Estimated by a model fitted to DFT

With ML-estimated DFT-HSE06, we obtain for phosphorus incorporated on the oxygen sublattice next to a native oxygen interstitial in monoclinic HfO₂ (P2₁/c, No. 14) (remark: shallow levels aren't counted) a (1+/1−) CTL above the VBM of 3.51 eV.
With surrogate DFT-HSE06, we obtain for fluorine incorporated on the oxygen sublattice next to potassium incorporated on the silicon sublattice in alpha-quartz SiO₂ (P3₂21, No. 154) (remark: shallow levels aren't counted) a (1−/2−) CTL above the VBM of 3.5 eV.
With surrogate DFT-HSE06, we obtain for cobalt incorporated on the silicon sublattice next to scandium incorporated on the silicon sublattice in 4H-SiC (P6₃mc, No. 186) (remark: shallow levels aren't counted) an acceptor ionization energy (0/1−) of 1.12 eV.
With ML-predicted DFT-HSE06, we obtain for aluminum incorporated on the gallium sublattice next to interstitial vanadium in GaN (remark: shallow levels aren't counted) a (1+/0) CTL above the VBM of 2.91 eV.
With ML-DFT-HSE06, we obtain for iodine incorporated on the nitrogen sublattice next to lanthanum incorporated on the boron sublattice in h-BN (remark: shallow levels aren't counted) a (1+/0) CTL above the VBM of 4.36 eV.
With ML-DFT-HSE06, we obtain for Sn on Al's site next to interstitial N in θ-Al2O3 (C2/m) (remark: shallow levels aren't counted) a (2+/1+) CTL above the VBM of 1.56 eV.
With ML-estimated DFT-HSE06, we obtain for phosphorus incorporated on the zirconium sublattice next to zinc incorporated on the zirconium sublattice in monoclinic ZrO₂ (P2₁/c, No. 14) (remark: shallow levels aren't counted) a (3+/2+) CTL above the VBM of 0.1 eV.